Estimates for ideal, clean interfaces

trigonal Ta2N(10-10) covered by cubic YRh2(110) | surrogate r²SCAN+rVV10 | work of separation: 3.97 J/m²